Properties predicted by machine learning for materials that may not exist.

LiAsTeO6 (P-421m), (101) surface, from the bulk band edges by ML-r2SCAN meta-GGA → ionization potential (IP) 7.8 eV
AgScSe2 (P-3m1), (10-10) surface, from the bulk band edges by ML-HSE06 hybrid DFT → ionization potential (IP) 6.0 eV
(31-1)-oriented Y2BaMnO6 surface (C2/m), from the bulk band edges by ML-HSE06 hybrid DFT → ionization potential (IP) 6.5 eV
(001)-oriented CuPtF6 surface (P-1), from the bulk band edges by ML-HSE06 hybrid DFT → ionization potential (IP) 9.8 eV
(110)-oriented BeCdZn2S4 surface (I-42m), from the bulk band edges by ML-r2SCAN meta-GGA → ionization potential (IP) 6.4 eV
Sc2AlF9 (P-3m1), (01-11) surface, from the bulk band edges by ML-r2SCAN meta-GGA → ionization potential (IP) 11.1 eV
(10-14)-oriented CoGaF6 surface (R-3), from the bulk band edges by ML-r2SCAN+U → ionization potential (IP) 10.9 eV
(10-1)-oriented Ba3Sr2Zr5Al10O30 surface (P-1), from the bulk band edges by ML-HSE06 hybrid DFT → ionization potential (IP) 7.2 eV
(10-11)-oriented Sc3GaO6 surface (R-3), from the bulk band edges by ML-r2SCAN meta-GGA → ionization potential (IP) 6.5 eV
(110)-oriented Cu2Zr3O8 surface (C2/m), from the bulk band edges by ML-HSE06 hybrid DFT → ionization potential (IP) 7.6 eV
(0001)-oriented InHfSbO6 surface (P-31c), from the bulk band edges by ML-r2SCAN meta-GGA → ionization potential (IP) 8.0 eV
(130)-oriented MnSn2NbO8 surface (Cmmm), from the bulk band edges by ML-r2SCAN meta-GGA → ionization potential (IP) 6.5 eV